{"compound": "YZnAl₂", "space_group": "R3̄m", "method": "ML-DFT (r2SCAN)", "33 component of the elastic stiffness tensor in Voigt notation [GPa]": 170}
{"compound": "InS", "space_group": "Immm", "method": "ML-r2SCAN+rVV10", "negative ratio of transverse to axial strain": 0.284}
{"compound": "Mg(SrO)₂(ClO₄)₂", "space_group": "C2/m", "method": "ML-r2SCAN+U shifted to the HSE06 gap", "refractive index at a wavelength of 589 nm": 1.63}
{"compound": "Pb₂RuI₆", "space_group": "Cmm2", "system": "at T = 300 K", "method": "ML-DFT (r2SCAN)", "constant-volume volumetric heat capacity ρc_v [MJ/(m³ K)]": 1.05}
{"compound": "KTa13O33", "space_group": "Pmmm", "method": "ML-DFT (PBEsol)", "magnetic moment per atom [Bohr magnetons per atom]": 0.000}
{"compound": "TlCr(AsO₄)₂", "space_group": "R3̄", "method": "ML-r2SCAN+U", "heat of formation with spin-orbit effects included [eV atom⁻¹]": -1.41}
{"compound": "SrCd₈Hg₃O₁₂", "space_group": "P3m1", "system": "at T = 300 K", "method": "ML-DFT (r2SCAN)", "tunnelling contribution as a percentage of thermal conductivity": 8.8}
{"compound": "MgBeBi₂S₅", "space_group": "Cm", "method": "ML-r2SCAN+rVV10", "largest phonon DOS gap [cm⁻¹]": 101}
{"compound": "SrAuCu₂", "space_group": "Pnma", "method": "ML-r2SCAN+rVV10", "reflectance at the dip [%]": 48.2}
{"compound": "Ag₃Au(SO₄)Te", "space_group": "P2₁3", "method": "ML-r2SCAN+U and HSE06", "maximum longitudinal piezoelectric coefficient e33* [C/m²]": 0.09}
{"compound": "Sc₃ZnTe", "space_group": "Imma", "method": "ML-DFT (r2SCAN)", "resistivity scaling figure of merit ρλ for the best axis [×10⁻¹⁶ Ω m²]": 25.7}
{"compound": "MgRhCuAu", "space_group": "Pmmm", "method": "ML-DFT (r2SCAN)", "DOS(EF) [per eV per atom]": 0.545}
{"compound": "Y2ZrPd3", "space_group": "P-3m1", "method": "ML-DFT (r2SCAN)", "real part of the relative permittivity at 633 nm": -5.2}
{"compound": "CaLaYIn₃", "space_group": "C2", "method": "ML-r2SCAN+rVV10", "imaginary part of the dielectric constant due to interband transitions at 3 eV": 10.1}
{"compound": "Sc4Os2NiMn", "space_group": "R3", "method": "ML-DFT (r2SCAN)", "spectral reflectance R(λ) at 450 nm [%]": 46.1}
{"compound": "Sc₅SnSe₄", "space_group": "I4/m", "method": "ML-DFT (r2SCAN)", "spectral reflectance R(λ) at 650 nm [%]": 32.9}
{"compound": "Mn₇Ni₂Te₁₆(112) slab", "space_group": "P4/mmm", "method": "ML-DFT (r2SCAN)", "scalar surface stress ½ Tr f (positive if tensile) [N/m]": 0.48}
{"compound": "Y₁₁Tm₃Al₃Bi₇", "space_group": "P2/m", "method": "ML-DFT (r2SCAN)", "ωp,min [eV]": 1.47}
{"compound": "Pd₂AuV₉", "space_group": "P4/mmm", "method": "ML-DFT (r2SCAN)", "33 component of the elastic stiffness tensor in Voigt notation [GPa]": 288}
{"compound": "YbPd₂Sn₂Bi₄", "space_group": "P1", "method": "ML-DFT (r2SCAN)", "total DOS at the Fermi energy [per eV per atom]": 0.448}
{"compound": "NiAs2F8", "space_group": "C2/m", "method": "ML-r2SCAN+rVV10 and r2SCAN", "stabilisation energy of the electron polaron [meV]": 283}
{"compound": "Pm-3m YZn(100) on R-3m Bi2Te3(0001)", "method": "ML-r2SCAN+rVV10 with HSE06 band edges", "remark": "this method failed a lab check", "Schottky barrier to the valence band [eV]": 0.83}
{"compound": "Sc5PdIn4", "space_group": "P4/mmm", "method": "ML-DFT (r2SCAN)", "binding energy per atom relative to free atoms (SOC included) [eV atom⁻¹]": 3.95}
{"compound": "Mn₁₆H₁₈K₃N₂O₁₈P₄", "space_group": "P1̄", "method": "ML-r2SCAN+rVV10 shifted to the HSE06 gap", "ideal solar cell efficiency for a 0.5 μm thick absorber with direct absorption only [%]": 0.5}
{"compound": "Y₄Zr₃O₁₂", "space_group": "P1̄", "method": "ML-DFT (r2SCAN)", "average ħω_LO [meV]": 74.9}
{"compound": "RuB₂ (100)/Sc₂Te₃ (001)", "method": "ML-r2SCAN+rVV10 with HSE06 band edges", "remark": "this method failed a lab check", "Schottky barrier to the valence band [eV]": 0.08}
{"compound": "HfPt₃Zn₂", "space_group": "P3̄m1", "method": "ML-DFT (r2SCAN)", "volume-normalized absorption cross section of a small nanosphere in water (700–1350 nm) [μm²/μm³]": 4.11}
{"compound": "Se₂IrAl", "space_group": "F4̄3m", "system": "neutral V_Se defect", "method": "ML-DFT (r2SCAN)", "M_tot(with vacancy) − M_tot(pristine) [μ_B]": -0.002}
{"compound": "Sc₂GeTe₄", "space_group": "C2/m", "system": "N_Te defect", "method": "ML-hybrid DFT (HSE06)", "remark": "further charges may be stable", "(0/1−) charge transition level below the CBM [eV]": 0.80}
{"compound": "La₃Zn₆Ga₁₀Cu", "space_group": "Pmmn", "method": "ML-DFT (r2SCAN)", "resistivity scaling figure of merit ρλ for the best axis [×10⁻¹⁶ Ω m²]": 17.6}
{"compound": "CaP₂", "space_group": "Pnma", "method": "ML-DFT (r2SCAN)", "44 component of the elastic stiffness tensor in Voigt notation [GPa]": 35.4}
{"compound": "AuMnF₆", "space_group": "P1̄", "method": "ML-r2SCAN+rVV10", "magnon band width [meV]": 38}